# Values estimated by a neural network for known or invented materials

| Crystal | Theory | Unrelaxed work of adhesion [J/m²] |
|---|---|---|
| HfTe2–1L-HfSe2 interface | ML-r²SCAN+rVV10 | 0.23 |
| RhTe2–1L-MoSSe (S side down) interface | ML-r²SCAN+rVV10 | 0.32 |
| Td-WTe2–1L-HfS2 interface | ML-r²SCAN+rVV10 | 0.25 |
| Zn(0001)–1L-TiS3 interface | ML-r²SCAN+rVV10 | 0.50 |
| Ti2CCl2–1L-BiOBr interface | ML-r²SCAN+rVV10 | 0.23 |
| monolayer α-In2Se3 (octahedral In down) on NbN(100) | ML-r²SCAN+rVV10 | 1.88 |
| ZrN(100)–1L-BiOBr interface | ML-r²SCAN+rVV10 | 0.87 |
| HfTe2–1L-MoSSe (S side down) interface | ML-r²SCAN+rVV10 | 0.26 |
| graphite–1L-WS2 interface | ML-r²SCAN+rVV10 | 0.34 |
| VN(100)–1L-PbI2 interface | ML-r²SCAN+rVV10 | 0.29 |
| monolayer BiOBr on Cr(110) | ML-r²SCAN+rVV10 | 0.90 |
| monolayer SnS2 on VTe2 | ML-r²SCAN+rVV10 | 0.26 |